| compound | space group | system | theory | result |
|---|---|---|---|---|
| tungsten | - | dilute solid solution of gallium | ML-r2SCAN | heat of solution from its element 0.75 eV |
| SrLiTeI | R-3m, rhombohedral | - | ML-r²SCAN+rVV10 | mean electron effective mass 0.57 m_e |
| Bi2Au2KCs3 | Pm, monoclinic | one gold and one cesium atom with their lattice sites swapped, charge: 0 | ML-r²SCAN+rVV10 | energy to exchange two nearby atoms 1.78 eV |
| IrBa2S | P2_1/m, monoclinic | - | ML-r²SCAN+rVV10 | bulk modulus 45.3 GPa |